an ML model of a dielectric-dependent hybrid with spin–orbit coupling predicts that β-Al0.75In0.5Ga0.75O3/β-Ga2O3 on β-AlGaO3(−201) (remark: this method failed a lab check) has a conduction-band offset (β-Ga2O3 minus β-Al0.75In0.5Ga0.75O3) of -0.10 eV. ML-r2SCAN+rVV10 predicts that ordered Hg0.75Cd0.25Br2 [R-3m, #166] has an average electron effective mass of 0.32 m_e.